Neural-network predictions for possibly hypothetical materials:

Crystal & Symmetry & Method & Remark & Result \\
\hline
Pd(001) on GeO2(0001) (quartz structure) & - & ML-r2SCAN+rVV10 with HSE06 band edges & - & electron barrier 0.57 eV \\
HfO2Mo3 & C2/m & ML-DFT-PBEsol & - & shear modulus 104 GPa \\
NaSbO3/KTa0.75Nb0.25O3 on Y0.5Bi0.5ScO3(001) & - & an ML model of a dielectric-dependent hybrid + SOC & this method failed a lab check & electron barrier from the first layer into the second 0.98 eV \\
Ta$_5$VMo$_4$ & No. 187 & ML-DFT-r2SCAN & - & formation energy -0.11 eV per atom \\
amorphous W59Si41 oxynitride with 16% N & - & ML-r2SCAN+rVV10 & a learned potential made the glass & density 5.15 g/cm³ \\
amorphous Al$_{0.92}$B$_{0.08}$O$_{0.67}$N$_{0.55}$ & - & ML-r2SCAN with HSE06's shift & a learned potential made the glass; this method failed a lab check & estimated Tauc gap 4.42 eV \\
C16H16BrF3O2 & P21 & ML-r2SCAN+rVV10 & - & electron effective mass 7.4 electron masses \\
(100)-oriented Ca$_4$Bi$_5$P$_2$ surface & No. 10 & ML-r2SCAN+rVV10 & - & work function 4.03 eV \\